A fitted model's guesses for possibly hypothetical materials (not simulated directly).

[ML-r²SCAN with HSE06's shift] amorphous Si60Zn29Ni11 oxide (remark: a learned potential made the glass; this method failed a lab check): estimated Tauc gap = 4.7 eV
[ML-r²SCAN with HSE06's shift] Te0.86Se0.08Sn0.06 glass (remark: a learned potential made the glass; this method failed a lab check): estimated Tauc gap = 0.4 eV
[ML-r²SCAN with HSE06's shift] W0.76Nb0.24Ox glass (remark: a learned potential made the glass; this method failed a lab check): estimated Tauc gap = 4.0 eV
[ML-r²SCAN with HSE06's shift] germanium lanthanum titanium oxide glass (Ge0.35La0.33Ti0.32O1.835) (remark: a learned potential made the glass; this method failed a lab check): estimated Tauc gap = 4.6 eV
[ML-r²SCAN with HSE06's shift] La0.44Y0.29Ge0.27O1.64 glass (remark: a learned potential made the glass; this method failed a lab check): estimated Tauc gap = 5.2 eV
[ML-r²SCAN with HSE06's shift] amorphous Ge26Se39Te35 (remark: a learned potential made the glass; this method failed a lab check): estimated Tauc gap = 1.0 eV
[ML-r²SCAN with HSE06's shift] amorphous Hf93Lu5Al2 oxynitride with 50% N (remark: a learned potential made the glass; this method failed a lab check): estimated Tauc gap = 3.2 eV
[ML-r²SCAN with HSE06's shift] amorphous Si93C7 oxynitride with 16% N (remark: a learned potential made the glass; this method failed a lab check): estimated Tauc gap = 5.7 eV
[ML-r²SCAN with HSE06's shift] Se0.78Ga0.14In0.08 glass (remark: a learned potential made the glass; this method failed a lab check): estimated Tauc gap = 1.3 eV
[ML-r²SCAN with HSE06's shift] amorphous Sb15Se23Ge12S50 (remark: a learned potential made the glass; this method failed a lab check): estimated Tauc gap = 1.9 eV
[ML-r²SCAN with HSE06's shift] amorphous Y57P26B17 oxide (remark: a learned potential made the glass; this method failed a lab check): estimated Tauc gap = 6.3 eV
[ML-r²SCAN with HSE06's shift] Sn0.37Sb0.25Si0.21Te0.17 glass (remark: a learned potential made the glass; this method failed a lab check): estimated Tauc gap = 0.3 eV
[ML-r²SCAN with HSE06's shift] Hf0.56Al0.3Sc0.08Ta0.06O1.84 glass (remark: a learned potential made the glass; this method failed a lab check): estimated Tauc gap = 5.3 eV
[ML-r²SCAN with HSE06's shift] Al0.37Ga0.27W0.19Zn0.17O1.7 glass (remark: a learned potential made the glass; this method failed a lab check): estimated Tauc gap = 4.3 eV
[ML-r²SCAN with HSE06's shift] niobium zirconium oxynitride glass (Nb0.86Zr0.14O0.726N1.136) (remark: a learned potential made the glass; this method failed a lab check): estimated Tauc gap = 2.8 eV
[ML-r²SCAN with HSE06's shift] amorphous Ta42W41Si17 oxide (remark: a learned potential made the glass; this method failed a lab check): estimated Tauc gap = 4.2 eV